Surrogate-model predictions

With ML-HSE, we obtain for the Ta_{In}-C_{i} associate in bixbyite In2O3 an E_b for E_F at the CBM (energy cost of separating the pair) of 0.9 eV.

Calculations on the As_{N}-Y_{Ga} associate in hexagonal GaN with ML-predicted HSE yield an E_b for (As_{N}–Y_{Ga})⁰ formed from As_{N}⁰ + Y_{Ga}⁰ (energy cost of separating the pair) of -0.37 eV.

Calculations on the C_{Sb}-O_{Sb} associate in cubic GaSb with ML-predicted HSE (remark: shallow levels aren't counted) yield a (0/−) thermodynamic transition level below the conduction band edge of 0.25 eV.

Calculations on the P_{Si}-Fe_{i} associate in sinoite (Si2N2O) with ML-predicted HSE yield an E_b for (P_{Si}–Fe_{i})³⁻ formed from P_{Si}³⁻ + Fe_{i}⁰ (energy cost of separating the pair) of 1.65 eV.

With ML-HSE, we obtain for Au migration by the interstitial mechanism in WSe2 in P63/mmc (bulk 2H, charge +1) a migration barrier of 0.86 eV.

With estimated HSE, we obtain for the V_{P}-Ni_{i} associate in zinc-blende GaP an E_b for E_F at midgap (energy cost of separating the pair) of 1.22 eV.

Calculations on the N_{O}-Si_{La} associate in hexagonal La2O3 in P-3m1, trigonal with estimated HSE yield an E_b for (N_{O}–Si_{La})⁸⁺ formed from N_{O}⁷⁺ + Si_{La}⁺ (energy cost of separating the pair) of 0.95 eV.

Calculations on the Zr_{Al}-Ni_{i} associate in w-AlN with ML-estimated HSE yield an E_b for (Zr_{Al}–Ni_{i})²⁺ formed from Zr_{Al}⁺ + Ni_{i}⁺ (energy cost of separating the pair) of -0.43 eV.

With estimated HSE, we obtain for the I_{O}-La_{Zr} associate in ordered Hf0.5Zr0.5O2 in Pc, monoclinic (atomically ordered alloy) (remark: shallow levels aren't counted) a (7+/6+) thermodynamic transition level above the valence band edge of 0.16 eV.

With ML-predicted HSE, we obtain for interstitial Cr next to interstitial Li in zinc-blende GaAs in F-43m an E_b for (Cr_{i}–Li_{i})²⁺ formed from Cr_{i}⁺ + Li_{i}⁺ (energy cost of separating the pair) of -0.14 eV.

With ML-estimated HSE, we obtain for the Lu_{Zr}-Sn_{Zr} associate in monoclinic ZrO2 (remark: shallow levels aren't counted) a (−/3−) thermodynamic transition level above the valence band edge of 4.37 eV.

With ML-HSE, we obtain for the Sb_{Mo}-V_{Mo} associate in 2H-MoS2 (remark: shallow levels aren't counted) a (−/2−) thermodynamic transition level above the valence band edge of 0.68 eV.